| Formula | Space group | Theory | Remark | Highest Γ-point phonon frequency [1/cm] |
|---|---|---|---|---|
| Si$_{2}$H$_{2}$S$_{3}$ | No. 114 | ML-r2SCAN+rVV10 | without LO-TO splitting | 1854 |
| Th$_{2}$Al$_{3}$ZnHg$_{4}$ | No. 3 | ML-DFT (r2SCAN) | without LO-TO splitting | 294 |